The numbers that follow are not calculations or measurements: all are machine-learned estimates of what the specified method would give. Some random noise has been added.

Q: What is the ML-HSE binding energy (positive if they attract) (between neutral defects) for a substitutional barium impurity paired with the hafnium interstitial in diamond cubic Si? A: about 2.9 eV.
What does ML-HSE give for the complex binding energy (neutral pair from neutral constituents, isolated defects minus complex) of Br on Ge's site next to interstitial B in zinc-blende SiGe (F-43m, an ordered alloy)? about 3.8 eV.
System: Cr at an interstitial site at the boundary between Si(110) and a film of Os (remark: an idealized interface); functional: ML-r²SCAN; dopant segregation energy: -1.6 eV.
Based on ML-r²SCAN, the interfacial segregation energy for HfN (rock salt) on Si(110) with Bi on a host lattice site at the interface (remark: an idealized interface) is estimated at -2.01 eV.
As for the Co interstitial bound to a single InV defect in Si (remark: all defects neutral), the incremental interstitial binding energy with ML-HSE comes out at 2.6 eV.
Based on ML-HSE, the binding energy of the complex for neutral defects (energy released on pairing) for the (Na_i–Na_i) defect complex in diamond cubic elemental silicon (Fd-3m) is estimated at 0.86 eV.
Checked the ML-r²SCAN interfacial work of separation (both surfaces relaxed, impurity retained by the one that binds it more strongly) for the interface between CuAu(101) and rock salt-structured TaC(001) containing 2/3 ML of S (remark: not checked against measurements) and got about 0.77 J/m2.
